Surrogate-model predictions

crystal	method	remark	interfacial work of separation [J m-2]
CdP2 (100)/InSbS3 (001)	ML-predicted r2SCAN+rVV10	-	0.38
Pnma K2SO4(100) on Pbcm PbO(100)	ML-predicted r2SCAN+rVV10	-	0.27
TbZn (100)/tetragonal YSi2 (101)	ML-predicted r2SCAN+rVV10	-	2.64
Pd13Te3 (100)/Ti8C5 (01-12)	ML-predicted r2SCAN+rVV10	-	4.02
Au (111)/RhSi (100)	ML-predicted r2SCAN+rVV10	-	2.26
BaBr2 (100)/Na3OCl (100)	ML-predicted r2SCAN+rVV10	-	0.71
Al(111) on MoB(110) (α-MoB structure)	ML-predicted r2SCAN+rVV10	this method has passed no lab check, and failed one on pairs that react	2.97
Nb2Se (001)/GaS (0001)	ML-predicted r2SCAN+rVV10	this method failed a lab check: work of separation	0.45
Zr (0001) bonded to FeB-structured TiB (101)	ML-predicted r2SCAN+rVV10	this method has passed no lab check, and failed one on pairs that react	4.79
FeNi3 (110)/AuZn (100)	ML-predicted r2SCAN+rVV10	-	3.69
Ag (111) bonded to rutile-structured ZnF2 (100)	ML-predicted r2SCAN+rVV10	this method has passed no lab check, and failed one on pairs that react	0.46
Ag (110)/GaSb (110)	ML-predicted r2SCAN+rVV10	this method failed a lab check: work of separation	1.11
W2C (010)/BiGaO3 (100)	ML-predicted r2SCAN+rVV10	this method failed a lab check: work of separation	2.89
CaMg2As2 (0001)/Th3N4 (0001)	ML-predicted r2SCAN+rVV10	-	1.05
CuAl2 (211)/Ag (110)	ML-predicted r2SCAN+rVV10	-	2.16
TiAl3 (112)/SrSn (001)	ML-predicted r2SCAN+rVV10	-	1.3